These calculated values have been blurred a little, so none is exact.

At the approximate HSE06 level, the metastable transition level ε(5+/4+) measured down from the CBM for C on O's site next to Sc on Zr's site in monoclinic ZrO2 (P21/c) is about 1.58 eV.
For the metastable transition level ε(-/2-) measured down from the CBM of a nitrogen–strontium defect pair (N_{O}–Sr_{Zr}) in monoclinic zirconia, approximate HSE06 yields 2.23 eV.
For La on Zr's site next to Mg on Zr's site in monoclinic ZrO2 (P21/c), the approximate HSE06 metastable transition level ε(2-/3-) measured down from the CBM is about 3.64 eV.
Applied to a carbon–oxygen defect pair (C_{Al}–O_{i}) in α-alumina (R-3c) (remark: some electrons of C_Al–O_i(-5) may be the host's own; C_Al–O_i(-5) may not be converged), approximate HSE06 gives the metastable transition level ε(5-/6-) measured down from the CBM as about 0.1 eV.
For a zirconium–oxygen defect pair (Zr_{Y}–O_{i}) in cubic yttrium oxide (Ia-3), the metastable transition level ε(0/-) measured down from the CBM at the approximate HSE06 level of theory is about 4.6 eV.
Modelling Sr on Hf's site next to interstitial H in monoclinic HfO2 (P21/c) with approximate HSE06, one finds that the metastable transition level ε(2-/3-) measured down from the CBM is 2.99 eV.
